# Output of a DFT surrogate for materials that may not exist

- cubic ScF₃(110)/orthorhombic SrBi₂Ta₂O₉(100): ML-r2SCAN+rVV10 (remark: this method failed a lab check) interfacial work of separation 1.49 J/m²
- tetragonal Ag₂ZnSnS₄(001)/hexagonal Cr₂AlC(0001): ML-r2SCAN+rVV10 (remark: this method failed a lab check) interfacial work of separation 2.78 J/m²